Output of a DFT surrogate for possibly hypothetical materials (not first-principles results):

| Formula | Symmetry | System | Functional | Remark | Result |
|---|---|---|---|---|---|
| amorphous Si90Al10 oxynitride with 74% N | - | - | ML-r2SCAN+rVV10 | a learned potential made the glass | modulus of elasticity in tension 215 GPa |
| RbSrBr3 | Pnma | - | ML-r2SCAN meta-GGA | - | ΔE_f -2.25 eV atom⁻¹ |
| monoclinic YPt8Sb2 | #12 | - | ML-r2SCAN meta-GGA | - | predicted bandgap energy 0.00 eV |
| tetragonal Zr5IrCu4 | #123 | (1 1 0) slab | ML-r2SCAN meta-GGA | - | specific surface energy 1.71 J m⁻² |
| Cr | Im-3m | dilute Mo solute | ML-r2SCAN meta-GGA | - | solution energy relative to the elemental solute 0.59 eV |
| a-SiO2/a-HfO2 interface with Cs–Zr oxide interlayer (cation ratio 50:50) | - | - | ML-r2SCAN meta-GGA | a learned potential made the glass; this method failed a lab check; the HfO2 is largely crystalline | ΔV_th -1.140 V |
| Mg5TeSe3S | P1 | - | ML-r2SCAN meta-GGA | - | conduction-band effective mass 0.233 m_0 |
| tetragonal Fe2VO4F | #141 | - | ML-r2SCAN, quasi-harmonic to first order | - | mean linear thermal expansion coefficient at 300 K from r2SCAN 7.6 ×10⁻⁶ K⁻¹ |